Estimates for ideal, clean interfaces

[estimated r2SCAN+rVV10] Ag (001) on TaB (101) (remark: this method has passed no lab check, and failed one on pairs that react): ideal work of separation (W_sep) = 2.33 J m-2
[estimated r2SCAN+rVV10] P21212 Pd7Se4(110) on I4/m CsAgO(100) (remark: this method failed a lab check: work of separation): separation work = 0.67 J m-2
[estimated r2SCAN+rVV10] film of P4_2/mnm RuO2 (110) on P6/mmm ScB2 (10-11): separation work = 3.36 J m-2
[estimated r2SCAN+rVV10] film of Fm-3m SrF2 (111) on Immm Rb2PtS2 (011): separation work = 0.3 J m-2
[estimated r2SCAN+rVV10] film of Pm-3n Nb3Te (100) on Pbam Ru5Si3 (010): separation work = 4.56 J m-2
[estimated r2SCAN+rVV10] I41/amd Sn(110) on R-3m Ba3P2O8(0001) (remark: this method failed a lab check: work of separation): separation work = 0.29 J m-2
[estimated r2SCAN+rVV10] film of Pnma Pt2Ge3 (100) on F-43m BeS (110) (remark: this method failed a lab check: work of separation): separation work = 0.78 J m-2
[estimated r2SCAN+rVV10] P6/mmm LaZn5(0001) on Pm-3n V3Si(100): separation work = 3.15 J m-2